At the ML-r2SCAN+rVV10 level, I41/amd ScVO4(101) on P-4m2 InGaSb2(100) [zincblende (110)] (remark: this method failed a lab check) shows an interfacial work of separation of 0.40 J m⁻².